Surrogate-model predictions

We ran surrogate HSE on a nearest-neighbor B_Zr–Ti_Hf pair in ordered Hf0.5Zr0.5O2 (Pc) (alloy with ordered site occupancy) (remark: shallow levels aren't counted) and found that its (2−/−) thermodynamic transition level above the valence band edge is 3.95 eV. We ran surrogate HSE on a nearest-neighbor Cd_Al–N_O pair in alpha-Al2O3 (R-3c) (remark: shallow levels aren't counted) and found that its (2+/3+) thermodynamic transition level above the valence band edge is 0.78 eV. We ran ML-predicted HSE on a nearest-neighbor C_O–Li_Hf pair in o-HfO2 (Pca2_1) (remark: shallow levels aren't counted) and found that its (+/3+) thermodynamic transition level above the valence band edge is 2.77 eV. When a nearest-neighbor Si_Ce–Y_Ce pair in ceria (CeO2) is calculated with ML-predicted HSE (remark: shallow levels aren't counted), the (0/+) thermodynamic transition level above the valence band edge is 0.83 eV. We ran ML-HSE on a nearest-neighbor F_C–Mg_C pair in 4H-SiC (P6_3mc) (remark: shallow levels aren't counted) and found that its (2+/3+) thermodynamic transition level above the valence band edge is 0.37 eV. We ran ML-predicted HSE on C on S's site next to interstitial Li in 2H-MoS2 (P63/mmc) (remark: shallow levels aren't counted) and found that its (0/+) thermodynamic transition level above the valence band edge is 0.17 eV. When a nearest-neighbor F_O–Si_Ti pair in anatase TiO2 (I4_1/amd) is calculated with estimated HSE (remark: shallow levels aren't counted), the (+/2+) thermodynamic transition level above the valence band edge is 0.56 eV. When a nearest-neighbor In_Zr–Te_O pair in monoclinic ZrO2 (P2_1/c) is calculated with ML-estimated HSE (remark: shallow levels aren't counted), the (5+/7+) thermodynamic transition level above the valence band edge is 0.15 eV.